Properties predicted by machine learning (not simulated directly)

formula  space group  case  theory  remark  result
LaPt2 on diamond(110)  -  -  ML-r2SCAN  -  interface energy 4.49 J/m²
ZnGa2S4  P-1  -  ML-r2SCAN  -  static dielectric constant 8.7
KSbSe2  C2/c  at 300 K  ML-r2SCAN+rVV10  -  isotopically pure lattice thermal conductivity 0.93 W/(m K)
W2Si3As3S4  Pccm  -  ML-r2SCAN  -  formation energy -0.50 eV/atom
amorphous Si40Ho36Al24 oxide  -  -  an ML model of a learned potential  -  density 3.99 g/cm³
Mn4Pt3Al2  Fm-3m  -  ML-r2SCAN  -  predicted band gap 0.00 eV
β-Al0.5In0.5GaO3/β-(Al0.75In0.25)2O3 interface, pseudomorphic on β-Ga2O3(010)  -  -  an ML model of a dielectric-dependent hybrid+SOC  this method failed a lab check  electron barrier from the first layer into the second 0.94 eV
largely disordered Pt3Y on top of amorphous HfSiO4, with 4.5 O/nm² at the interface  -  -  ML-r2SCAN  a learned potential made the glass  unrelaxed work of separation 2.37 J/m²
C10H6Br2O2S3  P-1  -  ML-r2SCAN  -  static dielectric constant 4.64
ZnSe/AlGaAs (68.75% Al) interface, pseudomorphic on GaAs(110)  -  -  ML-HSE06+SOC  this method failed a lab check  electron barrier from the first layer into the second 0.30 eV
orthorhombic Ir2Si(001) on a monoclinic ScAl3N4(010) [wurtzite (11-20)] substrate, lattice match 2  -  -  ML-r2SCAN+rVV10 with HSE06 band edges  this method failed a lab check  electron barrier 2.57 eV
Tb2Cu3AlGe4  P-4m2  -  ML-r2SCAN  -  bulk modulus 105 GPa